# Values estimated by a neural network for real and hypothetical materials (not simulated directly)

Calculations on a (130) slab of tetragonal phosphorus pentafluoride (I4/m, tetragonal) with ML-r²SCAN+rVV10 yield a γ_surf of 0.12 J/m^2.
With ML-r²SCAN+U, we obtain for a (010) slab of orthorhombic magnesium oxide (Pmmn, orthorhombic) (from the bulk band edges) an ionization potential (IP) of 5.36 eV.
With ML-r²SCAN+rVV10 with HSE06 band edges, we obtain for 1L MoS2/NiAl(110) (remark: this method failed a lab check) an n-type Schottky barrier height of 0.61 eV.
Calculations on a C dopant on a P site (C_{P}) in orthorhombic sodium tetraselenophosphate (Pnma, orthorhombic) with ML-HSE06 hybrid DFT (remark: further charges may be stable) yield an ε(0/-1) − Ev of 0.87 eV.